Q: What does ML-r2SCAN meta-GGA give for the (100) facet of RbNbOCl<sub>4</sub> (C2)?
A: The surface energy σ is 0.07 J m⁻².

Q: What does ML-r2SCAN+rVV10 give for I4/mmm Cs2HgO2(001) on P-4m2 InGaP2(100) [zincblende (110)], fit 3 (remark: this method failed a lab check)?
A: The W<sub>sep</sub> is 0.20 J m⁻².

Task: estimate the ML-r2SCAN meta-GGA result for Li<sub>4</sub>Y<sub>3</sub>BiS<sub>8</sub> (R-3m).
Answer: electronic contribution to the dielectric constant from r2SCAN 6.01

Task: estimate the ML-r2SCAN with HSE06 band edges result for the Hf<sub>5</sub>Ga<sub>3</sub>/AlGaSb<sub>2</sub>(110) metal-semiconductor junction (remark: this method failed a lab check).
Answer: E<sub>c</sub> − E<sub>F</sub> at the interface 0.34 eV